Machine-learning estimates, not calculations

ML-predicted HSE predicts that interstitial Na next to interstitial Na in monoclinic HfO2 (P21/c) has an E_bind (n-type limit, EF = Ec, energy cost of separating the pair) of 0.24 eV.